This document contains no calculations or measurements, only machine-learned estimates of what each named method would give. Some random noise has been added.

Note on NiAl(110) on N-ended tungsten carbide-type TaN(10-12) with 8.0 atoms of O per square nanometre between them (remark: this method has passed no lab check, and failed one on pairs that react): work of adhesion (energy per area to part the interface into relaxed surfaces, leaving the impurity where the energy is lower) with ML-predicted r2SCAN+rVV10 is 1.5 J/m2.
For a system consisting of the amorphous HfTiO4/Si(001) interface with interstitial Hf (remark: an idealized interface; a learned potential made the glass), the ML-predicted r2SCAN segregation energy (minimum dopant energy over interface sites minus its energy within the semiconductor) is -3.01 eV.
Within the ML-predicted HSE06 approximation, the binding energy (separated minus paired, all defects neutral) for an interstitial vanadium atom directly beside a substitutional Se atom in silicon takes the value about 0.6 eV.
The ML-predicted HSE06 functional places the neutral-state binding energy for the nearest-neighbour pair of the Bi_As substitutional defect and a single Au interstitial in GaAs (F-43m) at 0.1 eV.
For Pt at a site normally held by Ga and a single Bi atom replacing N on neighbouring sites in GaN (P63mc), we find the ML-predicted HSE06 defect-pair binding energy (all species neutral, positive for attraction) to be 2.45 eV.
Note on NiAl(110)/Ta-ended Ta2B(001) (CuAl2 structure) with 3.0 atoms of Mn per square nanometre between film and substrate (remark: not checked against measurements): relaxed adhesion energy (work per area to split the interface, minimized over which surface keeps the impurity) with ML-predicted r2SCAN is 3.16 J/m2.
For Ba on the Ge sublattice and an extra O atom between lattice sites side by side in SiGe, the ML-predicted HSE06 pair binding energy (energy of the isolated neutral defects minus that of the neutral pair) is 1.85 eV.
